Surrogate-model predictions

Ti₃AlN(110)/K₂PtCl₆(110) stack by estimated r²SCAN+rVV10 (remark: this method failed a lab check: work of separation) => separation work 2.32 J/m^2